Machine-learning estimates, not calculations

formula  theory  remark  work of separation [J/m²]
Fm-3m LiBr(110) on F-43m LiZnP(110)  estimated r²SCAN+rVV10  -  0.76
TiSi2(010) [Cmcm] on top of Cs2ZrCl6(110) [Fm-3m]  estimated r²SCAN+rVV10  this method failed a lab check: work of separation  0.48
I4/mmm TiGa3(001) on Pnma CuSbS2(001)  estimated r²SCAN+rVV10  this method failed a lab check: work of separation  1.55
Pt2Si3(0001) [P6_3/mmc] on top of RbErO2(10-14) [R-3m]  estimated r²SCAN+rVV10  this method failed a lab check: work of separation  1.45
I4/mmm MoSi2(001) on P42/mnm IrO2(100)  estimated r²SCAN+rVV10  -  3.77
P21/c NdS2(100) on F-43m SiC(100)  estimated r²SCAN+rVV10  -  2.22
YB12(111) [Fm-3m] on top of GeO2(101) [P4_2/mnm]  estimated r²SCAN+rVV10  this method failed a lab check: work of separation  3.25
I41/amd Mo2N(001) on I4/m Ba2CaWO6(001)  estimated r²SCAN+rVV10  this method failed a lab check: work of separation  2.84